Estimates, from a fitted model

compound | ML-estimated elastic stiffness constant C44 [GPa]
Cu1.2Mn0.8O: 33.2
Cu0.9977Te0.0023: 76
Cs4KCe2Cl13: 5.9
CeB2Pd2C: 66
LaCoPb (space group P-62m): 31.8
RbTaN2: 24.0
HoO2B2C: 54
Mg3Nb2Tl5F21: 17.6
KC3: 4.74
La2N3: 48.2
Zr0.8Nb0.2C0.82: 137
TaPLi: 66
HoCaP0.97S0.03O: 59
Tb2Zr2O7 (space group Fd-3m): 91
Fe2.895Mn0.03Ca0.081Mg0.069Al1.9Si3O12: 93
KCaCl3: 9.7
Ba2Ti2ZnO7: 47.9
Rb2LiFeCl6: 9.7
Be0.142Al0.8179Fe0.0909P2.9492 (space group Fm-3m): 62
Cu3SnMn: 51
CoNiRu: 131
TlSn3Ir3F19: 19.6
DyAs2: 42.4